Task: estimate the ML-r2SCAN result for a-Zr0.69Ta0.16Si0.15 (remark: a learned potential made the glass; the modulus is about 15% above a fully relaxed glass's).
Answer: Young's modulus (Y) 97 GPa

Q: What does ML-r2SCAN+rVV10 give for the hexagonal Mo2GaC(0001)/rhombohedral TeO3(0001) interface (remark: this method failed a lab check)?
A: The work of separation per unit area is 5.70 J/m2.

Task: estimate the ML-r2SCAN result for RuGa on a-SiO2 (remark: a learned potential made the glass).
Answer: rigid work of separation 0.20 J/m2

Q: What does ML-r2SCAN give for Na3IrO4 (space group I4/mmm)?
A: The electron effective mass m* is 3.0 m0.

Task: estimate the ML-r2SCAN result for the (10-11) surface of Zr3Al (space group P63/mmc).
Answer: work function 3.66 eV

Q: What does ML-r2SCAN give for an isolated Al solute atom in Zr (zirconium) (space group P63/mmc)?
A: The solution energy relative to the elemental solute is -0.83 eV.

Q: What does ML-r2SCAN+rVV10 give for Pm-3m KZnF3(110) on Fm-3m ZrO2(111) (remark: this method failed a lab check)?
A: The work of separation per unit area is 1.19 J/m2.

Q: What does ML-HSE06 give for KFe(PO4)2·H2O (space group P21/m)?
A: The predicted energy band gap is 3.96 eV.

Task: estimate the ML-HSE06 result for the (100) surface of Hf12Ag10P2S2O31 (space group P4/nmm) (from the bulk band edges).
Answer: VBM depth below vacuum 5.35 eV

Q: What does an ML model of the study of adsorption in HSE06+D4 (starting from r2SCAN's structures) give for the (211) surface of Sc5Si3BPd2 (space group I4/mcm)?
A: The ΔE_ads of O (HSE06-D4) is -3.08 eV.

Q: What does ML-r2SCAN give for the Er5Si3/Si(100) contact, with Al segregation?
A: The interface energy is 0.56 J/m2.

Q: What does ML-r2SCAN+rVV10 give for Cs2Rb3Ge4AsH10 (space group Pa-3)?
A: The electron effective mass m* is 0.76 m0.

Q: What does ML-r2SCAN+rVV10 give for a single S ↔ In site swap in TlIn5S6 (space group P21/m) (charge: 0)?
A: The close anti-site pair energy is 3.58 eV.

Task: estimate the ML-HSE06 result for NaCa7HfSbO12 (space group P-1).
Answer: predicted energy band gap 5.18 eV

Task: estimate the ML-r2SCAN+rVV10 result for Ga3Cu2Cl5 (space group Pnma).
Answer: electron effective mass m* 0.70 m0

Task: estimate the ML-r2SCAN result for a (1 1 2)-oriented surface of Mn5Si3 (space group I4/mcm).
Answer: work function 4.15 eV